Machine-learning estimates for real and hypothetical materials (not first-principles results)

an ML model of a dielectric-dependent hybrid + spin-orbit coupling predicts that Na0.5Ag0.5NbO3/BiAl0.25Sc0.75O3 on SrHf0.25Ge0.75O3(001) (remark: this method failed a lab check) has a conduction band offset of BiAl₀.₂₅Sc₀.₇₅O₃ with respect to Na₀.₅Ag₀.₅NbO₃ of 1.14 eV.
ML-r2SCAN+rVV10 predicts that non-crystalline Y₆₇Ag₂₈Si₅ (remark: a learned potential made the glass) has a volumetric mass density of 5.59 g/cc.